Task: estimate the ML-r2SCAN+rVV10 result for C10H10N2O (P-1) (at 300 K).
Answer: isotopically pure κph 1.93 W m⁻¹ K⁻¹

Q: What does ML-r2SCAN+rVV10 give for AlGaPo2 (R3m, no. 160) (temperature: 300)?
A: The mean κ_lat at 300 K with no phonon–isotope scattering (r2SCAN phonon BTE) is 9.6 W m⁻¹ K⁻¹.

Task: estimate the ML-r²SCAN result for Ba3Mg21Zn8Se32 (P2) (temperature: 300).
Answer: mean κ_lat at 300 K with no phonon–isotope scattering (r2SCAN phonon BTE) 1.96 W m⁻¹ K⁻¹

Q: What does ML-r²SCAN give for SnSi15C16 (I-43m, no. 217) (temperature: 300)?
A: The mean κ_lat at 300 K with no phonon–isotope scattering (r2SCAN phonon BTE) is 189 W m⁻¹ K⁻¹.